Surrogate-model predictions

Calculations on Mo occupying one Ca site next to the O_i defect in CaF2 (Fm-3m) with ML-HSE06 yield a fixed-charge binding energy (q = 0) of 2.48 eV. Calculations on Re(i) with charge +2 in SiC (P63mc) (4H) with ML-HSE06 yield a long-range migration barrier of 2.85 eV. Calculations on C on Si's site next to interstitial Na in beta-Si3N4 with estimated HSE06 yield a binding energy (positive if they attract) (C_Si(-1) + Na_i(+1) → C_Si–Na_i(0)) of 1.9 eV. With estimated HSE06, we obtain for the nearest-neighbour pair of Ta substituting for Al and In at a site normally held by Al in wurtzite AlN (remark: shallow levels aren't counted) a transition level above valence band (0/-1) of 5.3 eV. Calculations on the nearest-neighbour pair of a single Sn atom replacing Ge and the Ge vacancy in SiGe, ordered as zinc blende (the real alloy is random) with ML-predicted HSE06 yield a fixed-charge binding energy for Sn_Ge(0) + v_Ge(-1) → Sn_Ge–v_Ge(-1) of 0.44 eV. Calculations on the Si_Cd-Si_Cd pair in zinc-blende CdTe (F-43m) with ML-predicted HSE06 yield a defect-pair binding energy for Si_Cd(0) + Si_Cd(+2) → Si_Cd–Si_Cd(+2) of 0.41 eV. Calculations on a complex of a Li_Y substitution and Ta in place of one Y atom in bixbyite Y2O3 with ML-estimated HSE06 (remark: shallow levels aren't counted) yield a distance of the -1/-2 level below the conduction band of 0.32 eV. With estimated HSE06, we obtain for Ba on Hf's site next to a vacancy of Hf in HfZrO4 (Pc) (an ordered alloy) a fixed-charge binding energy for Ba_Hf(-2) + v_Hf(-4) → Ba_Hf–v_Hf(-6) of -0.34 eV. With ML-estimated HSE06, we obtain for interstitially diffusing As in charge state 0 in MgO (rock-salt) an activation energy for migration of 0.56 eV. With surrogate r2SCAN, we obtain for O_Al with a neighbouring V_Al in Al (fcc) an energy barrier for diffusion (excluding formation) of 0.87 eV. Calculations on Ag on the Hf site paired with a C atom occupying an O site in monoclinic HfO2 with ML-predicted HSE06 yield a binding energy (positive if they attract) (Ag_Hf(-3) + C_O(+6) → Ag_Hf–C_O(+3)) of 4.56 eV. With estimated HSE06, we obtain for a nearest-neighbor pair of substitutional La on the Sc sublattice and Cd in place of one Sc atom in bixbyite Sc2O3 (remark: shallow levels aren't counted) a (0/-1) level measured from the valence band maximum of 1.06 eV.